Surrogate-model predictions

wurtzite GaN (space group P6_3mc, no. 186), substitutional oxygen on the nitrogen site paired with substitutional potassium on the gallium site by ML-estimated HSE06 → complex binding energy (K_Ga^{×} + O_N^{•} ⇌ (K_Ga–O_N)^{•}, > 0 is attractive) 1.21 eV
hexagonal BN, substitutional zinc on the boron site paired with a nitrogen-on-boron antisite by ML-estimated HSE06 → complex binding energy (neutral pair from neutral constituents, > 0 is attractive) 2.41 eV
tetragonal TiSrO3 (space group I4/mcm, no. 140), iron in an interstitial position paired with beryllium in an interstitial position by ML-predicted HSE06 → complex binding energy (Be_i^{••} + Fe_i^{•} ⇌ (Be_i–Fe_i)^{•••}, > 0 is attractive) -0.04 eV
cassiterite (SnO2), substitutional nitrogen on the oxygen site paired with substitutional boron on the tin site by surrogate HSE06 → complex binding energy (B_Sn′ + N_O^{×} ⇌ (B_Sn–N_O)′, > 0 is attractive) 0.32 eV
cubic CaF2, substitutional tin on the calcium site paired with substitutional sulfur on the fluorine site by surrogate HSE06 → complex binding energy (S_F′ + Sn_Ca^{×} ⇌ (S_F–Sn_Ca)′, > 0 is attractive) 1.14 eV
rhombohedral AlLaO3 (space group R-3c, no. 167), substitutional tantalum on the lanthanum site paired with substitutional carbon on the oxygen site by ML-predicted HSE06 → complex binding energy (C_O^{••} + Ta_La^{••} ⇌ (C_O–Ta_La)^{••••}, > 0 is attractive) 0.79 eV
tungstenite (WS2) (space group P6_3/mmc, no. 194), chromium in an interstitial position paired with substitutional cadmium on the tungsten site by ML-HSE06 → complex binding energy (Cd_W′′ + Cr_i^{•} ⇌ (Cd_W–Cr_i)′, > 0 is attractive) 2.35 eV
alpha-Al2O3 (space group R-3c), W on Al's site next to interstitial N by estimated HSE06 → complex binding energy (W_Al^{•••} + N_i^{•} ⇌ (W_Al–N_i)^{••••}, > 0 is attractive) -1.07 eV
bixbyite In2O3 (space group Ia-3), Cu on In's site next to interstitial F by surrogate HSE06 → complex binding energy (Cu_In^{×} + F_i^{×} ⇌ (Cu_In–F_i)^{×}, > 0 is attractive) 0.56 eV
α-quartz SiO2, substitutional selenium on the oxygen site paired with substitutional aluminum on the silicon site by surrogate HSE06 → complex binding energy (Al_Si^{•} + Se_O^{••} ⇌ (Al_Si–Se_O)^{•••}, > 0 is attractive) 3.95 eV
wurtzite AlN, substitutional sulfur on the nitrogen site paired with substitutional bromine on the nitrogen site by ML-HSE06 → complex binding energy (Br_N^{×} + S_N^{•} ⇌ (Br_N–S_N)^{•}, > 0 is attractive) 0.12 eV
hexagonal La2O3, missing oxygen atom paired with substitutional potassium on the lanthanum site by ML-HSE06 → complex binding energy (K_La′′ + V_O′′ ⇌ (K_La–V_O)′′′′, > 0 is attractive) -0.29 eV